amorphous Co52B48 oxynitride with 6% N by ML-r2SCAN (remark: a learned potential made the glass) -> dielectric constant κ (static) 8.2
Cs2Rb4Gd3Sc3O12 in P2/c by ML-r2SCAN+rVV10 -> effective mass (holes) 3.9 m_e
Na2NiS4 in P-42m, native Ni interstitial by ML-HSE06 (remark: further charges may be stable) -> charge-state transition level (1+/0) referenced to the VBM 0.74 eV
Mo3Nb on amorphous HfSiO4 by ML-r2SCAN (remark: a learned potential made the glass) -> unrelaxed work of adhesion 1.81 J m⁻²
Pna21 MgSiN2(010) on I41/amd TiO2(112) by ML-r2SCAN+rVV10 with HSE06 band edges -> valence band step from TiO2 to MgSiN2 0.98 eV
Nb3W/a-Al2O3 by ML-r2SCAN (remark: a learned potential made the glass; this method failed a lab check) -> gate electrode EWF 3.88 eV
crystalline Al on amorphous ZrO2 with 4.5 O/nm² between them by ML-r2SCAN (remark: a learned potential made the glass; this method failed a lab check) -> gate electrode EWF 3.53 eV
InGaP2(100) (P-4m2) [zincblende (110)]/CaI2(0001) (P-3m1) heterointerface by ML-r2SCAN+rVV10 with HSE06 band edges -> valence band step from CaI2 to InGaP2 1.62 eV